# Output of a DFT surrogate for known or invented materials (not calculations)

the AlAs/In0.5Ga0.5As0.125P0.875 heterojunction, coherently strained to (110)-oriented InAs was studied in ML-HSE06+SOC (remark: this method failed a lab check), where its CBO (second layer relative to the first layer) equals -0.54 eV. Within ML-DFT (r2SCAN), amorphous SiMgSrOxNy (Si:Mg:Sr = 89:8:3, O:N = 89:11) (remark: a learned potential made the glass) is found to have an estimated bandgap with tail states of 3.98 eV. 1L-MoSSe (Se side down) in contact with Ga(010) was studied in ML-r2SCAN+rVV10 with HSE06 band edges (remark: this method failed a lab check), where its n-type SBH equals 0.92 eV. A neutral N vacancy in Sr2ZnN2 (I4/mmm) (N-rich) was studied in ML-DFT (r2SCAN), where its formation energy equals 1.80 eV.